Surrogate-model predictions

crystal, method, remark, interface separation energy [J m⁻²]
Fm-3m Au(110) on I41md TaAs(103), surrogate r²SCAN+rVV10, -, 1.82
fcc Au (110) on orthorhombic TlI (111), surrogate r²SCAN+rVV10, this method failed a lab check: work of separation, 0.79
P21/c Pd7Se2(001) on P21/m ZrTe3(001), surrogate r²SCAN+rVV10, -, 1.28
monoclinic BiVO4 (11-1) on orthorhombic AlGaN2 (010) [wurtzite (10-10)], surrogate r²SCAN+rVV10, -, 1.12
orthorhombic HfSi2 (010) on hexagonal CdSe (11-20), surrogate r²SCAN+rVV10, this method failed a lab check: work of separation, 1.55
tetragonal ZnF2 (100) on wurtz-stannite AgCd2GaS4 (100), surrogate r²SCAN+rVV10, -, 0.79
Pnma Ir3Si4(100) on R-3m Y2C(0001), surrogate r²SCAN+rVV10, -, 3.12
Fm-3m ThN(100) on P-4m2 Ga2AsP(001) [zincblende (100)], surrogate r²SCAN+rVV10, this method failed a lab check: work of separation, 1.89